Machine-learned estimates follow: all values approximate what the named method would give, and none is a calculation or measurement. Some random noise has been added.

With the ML-predicted r2SCAN+rVV10 functional, the interfacial work of separation (both surfaces relaxed, impurity retained by the one that binds it more strongly) for the Rh(001)/monazite-structured LaPO4(010) junction incorporating manganese at an areal density of 2.3 nm^-2 (remark: this method failed a lab check: a work of adhesion's change between two substrates) works out to 1.2 J/m^2.
With exchange and correlation described by ML-predicted r2SCAN+rVV10, the film-substrate work of separation (including relaxation, with the impurity remaining on the surface where it is more stable) for the interface between Au(111) and C40-structured TaSi2(10-11) containing 9.0 atoms/nm² of silicon (remark: this method has passed no lab check, and failed one on pairs that react) is 2.0 J/m^2.
According to ML-predicted r2SCAN+rVV10, the work of separation (relaxed, with the impurity staying on whichever surface gives the lower energy) for the Ni(001)/Mg-terminated cubic perovskite-structured KMgF3(001) interface after the addition of 3.8e14 atoms/cm² of sulfur (remark: this method failed a lab check: a work of adhesion's change between two substrates) equals 0.60 J/m^2.
We report the ML-predicted r2SCAN meta-GGA relaxed work of separation (cost per unit area of detaching the film, with the impurity on the more favourable face) for an interface holding 12.9 atoms of nitrogen per square nanometre between CuAu(101) and SiC(10-10) (4H type) (remark: not checked against measurements) as 0.4 J/m^2.
